{"compound": "rhombohedral CrMoO3", "space_group": "R-3", "method": "ML-r2SCAN+U shifted to the HSE06 gap", "refractive index at 589 nm (E ⊥ c)": 2.7}
{"compound": "trigonal KUTaS6", "space_group": "P312", "method": "ML-r2SCAN+rVV10 shifted to the HSE06 gap", "refractive index at 589 nm (E ⊥ c)": 3.4}